# Properties predicted by machine learning for real and hypothetical materials

ML-DFT (r2SCAN) predicts that F2IPr (space group P-3m1) has a directionally averaged lattice thermal conductivity κl at 300 K for a monoisotopic composition (Peierls–Boltzmann equation, r2SCAN) of 2.91 W/(m·K).
ML-DFT (r2SCAN) predicts that K2NaFeO3 (potassium sodium iron oxide) (space group Cmme) (at 300 K) has a lattice thermal conductivity κ_pure of isotopically pure material of 1.94 W/(m·K).
ML-DFT (r2SCAN) predicts that Be4ZnCdTe6 (space group P3) (temperature: 300) has a directionally averaged lattice thermal conductivity κl at 300 K for a monoisotopic composition (Peierls–Boltzmann equation, r2SCAN) of 10.2 W/(m·K).
ML-r2SCAN+rVV10 predicts that scandium oxybromide (space group Pmmn) (at 300 K) has a lattice thermal conductivity κ_pure of isotopically pure material of 6.3 W/(m·K).
ML-r2SCAN+U predicts that V3O4 (vanadium oxide) (space group I41/amd) (at 300 K) has a lattice thermal conductivity κ_pure of isotopically pure material of 20.8 W/(m·K).
ML-DFT (r2SCAN) gives MgNbO9Sr3Ta (space group P3m1) (at 300 K) a lattice thermal conductivity κ_pure of isotopically pure material of 3.11 W/(m·K).
ML-DFT (r2SCAN) gives MnBi2O4 (manganese bismuth oxide) (space group R3) (at 300 K) a lattice thermal conductivity κ_pure of isotopically pure material of 1.62 W/(m·K).
ML-r2SCAN+rVV10 predicts that CsHgRbSnTe4 (space group P-42c) has a directionally averaged lattice thermal conductivity κl at 300 K for a monoisotopic composition (Peierls–Boltzmann equation, r2SCAN) of 0.51 W/(m·K).
ML-DFT (r2SCAN) gives Ba3O11S4 (space group P-1) (at 300 K) a lattice thermal conductivity κ_pure of isotopically pure material of 0.84 W/(m·K).
ML-r2SCAN+D4 predicts that PSi8Zn (space group P-3m1) (temperature: 300) has a directionally averaged lattice thermal conductivity κl at 300 K for a monoisotopic composition (Peierls–Boltzmann equation, r2SCAN) of 17.6 W/(m·K).
ML-r2SCAN+rVV10 gives Cu2MgGeSe4 (space group I-42m) a directionally averaged lattice thermal conductivity κl at 300 K for a monoisotopic composition (Peierls–Boltzmann equation, r2SCAN) of 4.9 W/(m·K).
ML-DFT (r2SCAN) predicts that BaCu(SeO3)2 (space group Pmn21) (at 300 K) has a lattice thermal conductivity κ_pure of isotopically pure material of 1.40 W/(m·K).
ML-r2SCAN+rVV10 predicts that C18H32N4O4 (space group P-1) (at 300 K) has a lattice thermal conductivity κ_pure of isotopically pure material of 1.73 W/(m·K).
ML-r2SCAN+rVV10 gives Ba3S2Se4SrW (space group P-1) (at 300 K) a lattice thermal conductivity κ_pure of isotopically pure material of 1.33 W/(m·K).
ML-r2SCAN+rVV10 gives Bi3S3SeTe3 (space group P1) (temperature: 300) a directionally averaged lattice thermal conductivity κl at 300 K for a monoisotopic composition (Peierls–Boltzmann equation, r2SCAN) of 0.75 W/(m·K).
ML-r2SCAN+rVV10 gives Ga3AsS4 (space group Pna21) (at 300 K) a lattice thermal conductivity κ_pure of isotopically pure material of 7.8 W/(m·K).
ML-r2SCAN+rVV10 predicts that Al4As4CdTe (space group P-1) has a directionally averaged lattice thermal conductivity κl at 300 K for a monoisotopic composition (Peierls–Boltzmann equation, r2SCAN) of 8.7 W/(m·K).
ML-DFT (r2SCAN) predicts that AsNaPtS2 (space group Cmc21) (at 300 K) has a lattice thermal conductivity κ_pure of isotopically pure material of 2.64 W/(m·K).
ML-DFT (r2SCAN) gives Ba5Ca3O20Sr2Ti5 (space group P21) (at 300 K) a lattice thermal conductivity κ_pure of isotopically pure material of 1.62 W/(m·K).
ML-r2SCAN+rVV10 predicts that O8RuTe2 (space group C2/m) (temperature: 300) has a directionally averaged lattice thermal conductivity κl at 300 K for a monoisotopic composition (Peierls–Boltzmann equation, r2SCAN) of 20.4 W/(m·K).
ML-r2SCAN+U gives Ba3ZnO4 (barium zinc oxide) (space group P42/nbc) (at 300 K) a lattice thermal conductivity κ_pure of isotopically pure material of 2.09 W/(m·K).
ML-DFT (r2SCAN) gives Ni2O8Se3 (space group C2/c) (at 300 K) a lattice thermal conductivity κ_pure of isotopically pure material of 3.4 W/(m·K).
ML-DFT (r2SCAN) gives TlF3 (space group R-3c) (at 300 K) a lattice thermal conductivity κ_pure of isotopically pure material of 2.80 W/(m·K).
ML-DFT (r2SCAN) gives C4PbSi3 (space group P-43m) (temperature: 300) a directionally averaged lattice thermal conductivity κl at 300 K for a monoisotopic composition (Peierls–Boltzmann equation, r2SCAN) of 92 W/(m·K).
ML-DFT (r2SCAN) gives RbHgAlSe3 (rubidium mercury aluminum selenide) (space group P21/c) (temperature: 300) a directionally averaged lattice thermal conductivity κl at 300 K for a monoisotopic composition (Peierls–Boltzmann equation, r2SCAN) of 0.35 W/(m·K).
ML-r2SCAN+rVV10 predicts that In2TeSe4 (space group I4/m) (temperature: 300) has a directionally averaged lattice thermal conductivity κl at 300 K for a monoisotopic composition (Peierls–Boltzmann equation, r2SCAN) of 3.22 W/(m·K).
ML-DFT (r2SCAN) predicts that RbPd2O3 (rubidium palladium oxide) (space group R-3m) (at 300 K) has a lattice thermal conductivity κ_pure of isotopically pure material of 7.1 W/(m·K).
ML-DFT (r2SCAN) predicts that BLi2O4Pr (space group I-42m) has a directionally averaged lattice thermal conductivity κl at 300 K for a monoisotopic composition (Peierls–Boltzmann equation, r2SCAN) of 6.6 W/(m·K).
ML-DFT (r2SCAN) gives IrRhP4 (iridium rhodium phosphide) (space group P21/c) (temperature: 300) a directionally averaged lattice thermal conductivity κl at 300 K for a monoisotopic composition (Peierls–Boltzmann equation, r2SCAN) of 43 W/(m·K).
ML-r2SCAN+U gives Ba3NiZr2O9 (barium nickel zirconium oxide) (space group P-3m1) (at 300 K) a lattice thermal conductivity κ_pure of isotopically pure material of 5.6 W/(m·K).
ML-DFT (r2SCAN) predicts that BCoGeMg6O11 (space group P-1) has a directionally averaged lattice thermal conductivity κl at 300 K for a monoisotopic composition (Peierls–Boltzmann equation, r2SCAN) of 14.7 W/(m·K).
ML-DFT (r2SCAN) predicts that Y3LaO6 (yttrium lanthanum oxide) (space group R-3) (at 300 K) has a lattice thermal conductivity κ_pure of isotopically pure material of 7.4 W/(m·K).